Surrogate-model predictions

HfSiO4 (I41/amd), interstitial Be next to interstitial Ni by ML-hybrid DFT (HSE06) (remark: shallow levels aren't counted) → charge-state transition level (-4/-2) under the CBM 0.02 eV
monoclinic ordered Hf0.5Zr0.5O2 (Pc), complex formed by a Ge atom occupying a Hf lattice site and a W atom occupying a Hf lattice site, an ordered alloy by estimated hybrid DFT (HSE06) → pairing energy (positive means attraction) for Fermi level at the host's own trapped hole's level 0.16 eV
3C-silicon carbide, Ru interstitial migration, charge state +3 by estimated DFT (r2SCAN) → migration barrier 2.74 eV
gallium arsenide (GaAs), As-vacancy-assisted migration of As-site C, charge state 0 by ML-DFT (r2SCAN) → migration barrier 2.54 eV
garnet YAG, As interstitial migration, charge state +3 by ML-estimated DFT (r2SCAN) → migration barrier 1.28 eV
gallium phosphide (GaP), Ga-vacancy-assisted migration of Ga-site Hf, charge state -2 by ML-predicted DFT (r2SCAN) → migration barrier 2.09 eV
baddeleyite-type hafnium oxide, complex formed by a P atom occupying a Hf lattice site and a Re atom occupying a Hf lattice site by estimated hybrid DFT (HSE06) (remark: shallow levels aren't counted) → charge-state transition level (-4/-3) referenced to the VBM 5.3 eV
SiGe (F-43m), Cr migration by the interstitial mechanism, ordered zinc-blende, charge +3 by surrogate DFT (r2SCAN) → migration barrier 1.25 eV
α-Al2O3 (R-3c), C on O's site next to interstitial O by ML-hybrid DFT (HSE06) (remark: shallow levels aren't counted) → charge-state transition level (-1/0) under the CBM 3.26 eV
hexagonal lanthanum oxide, complex formed by a Ge atom occupying a La lattice site and a Mn atom occupying a La lattice site by surrogate hybrid DFT (HSE06) (remark: shallow levels aren't counted) → charge-state transition level (-3/-2) referenced to the VBM 3.96 eV
germanium (Ge), complex formed by a substitutional Si dopant and Na in an interstitial position by ML-estimated hybrid DFT (HSE06) → pairing energy (positive means attraction) for p-type limit, EF = Ev -0.01 eV
rhombohedral yttrium oxyfluoride, Te interstitial migration, charge state 0 by ML-estimated DFT (r2SCAN) → migration barrier 1.21 eV
monoclinic IGZO (InGaZnO4) (P2/m), complex formed by a W atom occupying a Ga lattice site and H in an interstitial position, an ordered alloy by ML-predicted hybrid DFT (HSE06) (remark: shallow levels aren't counted) → charge-state transition level (+2/+3) referenced to the VBM 2.25 eV
silicon (Si), complex formed by Co in an interstitial position and Cu in an interstitial position by surrogate hybrid DFT (HSE06) → pairing energy (positive means attraction) for neutral defects 0.64 eV
bixbyite indium oxide, complex formed by a Na atom occupying an In lattice site and a Zr atom occupying an In lattice site by estimated hybrid DFT (HSE06) → pairing energy (positive means attraction) for neutral defects 2.49 eV
hcp titanium, Ti-vacancy-assisted migration of Ti-site F by surrogate DFT (r2SCAN) → migration barrier 1.19 eV
rhombohedral LaAlO3 (R-3c), P on Al's site next to Y on La's site by ML-estimated hybrid DFT (HSE06) → pairing energy (positive means attraction) for neutral defects 0.1 eV
cubic Sc2O3 (Ia-3), La on Sc's site next to Mg on Sc's site by ML-hybrid DFT (HSE06) (remark: shallow levels aren't counted) → charge-state transition level (0/+1) referenced to the VBM 0.82 eV
cubic boron nitride (BN) (F-43m), complex formed by a Zn atom occupying a B lattice site and the N vacancy by surrogate hybrid DFT (HSE06) (remark: shallow levels aren't counted) → charge-state transition level (-2/-1) referenced to the VBM 5.23 eV
rutile germanium dioxide, complex formed by an I atom occupying an O lattice site and a Ni atom occupying a Ge lattice site by ML-estimated hybrid DFT (HSE06) → pairing energy (positive means attraction) for neutral defects 4.02 eV
low quartz (silica), complex formed by a Sn atom occupying a Si lattice site and a Sn atom occupying a Si lattice site by ML-predicted hybrid DFT (HSE06) → pairing energy (positive means attraction) for p-type limit, EF = Ev -0.09 eV
ZnTe (F-43m), Ca on Zn's site next to Mg on Zn's site by ML-hybrid DFT (HSE06) → pairing energy (positive means attraction) for EF = Ev + Eg/2 0.04 eV
cubic yttrium oxide, complex formed by a Te atom occupying an O lattice site and a Zr atom occupying an Y lattice site by estimated hybrid DFT (HSE06) → pairing energy (positive means attraction) for Te_O^0 + Zr_Y^-1 -> (Te_O-Zr_Y)^-1 1.11 eV
rutile TiO2 (P42/mnm), Ba on Ti's site next to interstitial Li by estimated hybrid DFT (HSE06) → pairing energy (positive means attraction) for Fermi level at the host's own trapped hole's level 0.12 eV
baddeleyite (zirconia), complex formed by an Ag atom occupying a Zr lattice site and the Zr vacancy by surrogate hybrid DFT (HSE06) → pairing energy (positive means attraction) for Ag_Zr^-2 + V_Zr^-4 -> (Ag_Zr-V_Zr)^-6 -0.56 eV
beta-silicon nitride, complex formed by a Li atom occupying a Si lattice site and a Te atom occupying a N lattice site by ML-hybrid DFT (HSE06) → pairing energy (positive means attraction) for Li_Si^0 + Te_N^+1 -> (Li_Si-Te_N)^+1 4.49 eV
aluminum nitride (AlN), Mn interstitial migration, charge state +1 by ML-predicted hybrid DFT (HSE06) → migration barrier 2.62 eV
diamond-cubic carbon, Ga interstitial migration, charge state +3 by surrogate DFT (r2SCAN) → migration barrier 2.23 eV
bulk 2H-tungsten diselenide, Be interstitial migration, charge state +2 by ML-predicted DFT (r2SCAN) → migration barrier 0.83 eV
β-gallium oxide, complex formed by a Mn atom occupying a Ga lattice site and Co in an interstitial position by estimated hybrid DFT (HSE06) → pairing energy (positive means attraction) for EF = Ev + Eg/2 0.4 eV
MgO (Fm-3m), Pd migration by the interstitial mechanism, rock-salt, charge +1 by ML-predicted DFT (r2SCAN) → migration barrier 0.57 eV
tungsten (W), W-vacancy-assisted migration of W-site Mn by surrogate DFT (r2SCAN) → migration barrier 1.94 eV